All values below are estimates from a machine-learned model of what the named method would give, not calculations or measurements. Some random noise has been added.

The ML-HSE06 hybrid DFT prediction for the binding energy Eb (neutral pair from neutral constituents, > 0 is attractive) of a vacancy of O next to interstitial Zr in bixbyite In2O3 (Ia-3) is 1.1 eV.
[ML-HSE06 hybrid DFT] The pair binding energy for neutral defects (positive if bound) for Hf on the Ga site adjacent to a Mn interstitial in wurtzite gallium(III) nitride is about 0.9 eV.
The binding energy (positive if they attract) (between neutral defects) for interstitial C next to interstitial Cu in hexagonal La2O3 (P-3m1), according to ML-HSE06 hybrid DFT, is 3.6 eV.
The ML-HSE06 hybrid DFT pair binding energy for neutral pair from neutral constituents (> 0 is attractive) for F(P)-Bi(P) in zincblende InP (F4̄3m) is 0.4 eV.
Density functional theory with ML-HSE06 hybrid DFT puts the pair binding energy (positive if bound) for neutral defects for the Se_C–Sn_Si pair in 4H-SiC at 0.48 eV.
Result for the (Naᵢ + F_O) complex in wurtzite beryllium monoxide (P6₃mc), ML-HSE06 hybrid DFT level, binding energy (positive if they attract) (between neutral defects): 0.93 eV.
The ML-HSE06 hybrid DFT binding energy Eb (neutral defects, positive means attraction) for the complex formed by Cu replacing Zr and the Si vacancy in zirconium silicate (I41/amd, No. 141) is 0.97 eV.
ML-HSE06 hybrid DFT | the O vacancy next to interstitial O (V_O–Oᵢ) in magnesia (MgO) | E_bind (positive means attraction) for neutral defects | about 9.7 eV
Result for La on Hf's site next to Zr on Hf's site in HfO2 (Pca21), ML-HSE06 hybrid DFT level, pair binding energy for neutral pair from neutral constituents (> 0 is attractive): 0.8 eV.
Note that the ML-HSE06 hybrid DFT complex binding energy for neutral pair from neutral constituents (energy released on pairing) for the ruthenium–tungsten complex ($\mathrm{Ru_{Ge}}$–$\mathrm{W_{i}}$) in α-quartz germanium dioxide (P3$_1$21) is about 6.0 eV.
The E_bind for neutral defects (positive = bound) that ML-HSE06 hybrid DFT assigns to a defect pair of a substitutional Si impurity at the O site and the W interstitial (Si_O–W_i) in monoclinic Ga2O3 is 2.3 eV.
ML-HSE06 hybrid DFT predicts the complex binding energy (> 0 is attractive) for neutral pair from neutral constituents for the zirconium–sulfur complex (Zr_i–S_N) in wurtzite AlN (P63mc) to be -0.6 eV.
Entry for a defect pair of Pd at the B position and C in an interstitial position in cubic BAs: ML-HSE06 hybrid DFT E$_{bind}$ (energy released on pairing) for neutral defects = 1.1 eV.
